Machine-learning estimates (not calculations).

formula	symmetry	method	ΔE_f [eV atom⁻¹]
Ti2VZnN	P4/mmm, tetragonal	ML-DFT (r2SCAN)	-0.9
Ti2Ni5Ga2	Cmcm, orthorhombic	ML-r²SCAN+rVV10	-0.4
YMo4Mn8	I4/mmm, tetragonal	ML-DFT (r2SCAN)	0.1
Ti5Al	Cmmm	ML-DFT (r2SCAN)	-0.1
Mg5Pd7S8	Pm, monoclinic	ML-DFT (r2SCAN)	-0.9
FrBaPSe4	P2_1/m, monoclinic	ML-r²SCAN+rVV10	-1.2
LaNiZn	Pnma	ML-DFT (r2SCAN)	-0.3
Pd2Pt5P2	P-1, triclinic	ML-DFT (PBEsol)	-0.4